Output of a DFT surrogate for real and hypothetical materials.

ML-DD-RSH-CAM predicts that the oxygen self-interstitial ($\mathrm{O_{i}}$) in Gd$_{2}$O$_{3}$ (space group C2/m) (remark: further charges may be stable) has an ε(+/0) − E$_{v}$ of 1.24 eV. ML-r2SCAN+rVV10 predicts that amorphous Ge62In13S15Se10 (remark: a learned potential made the glass) has a gravimetric density of 5.04 g/cm^3.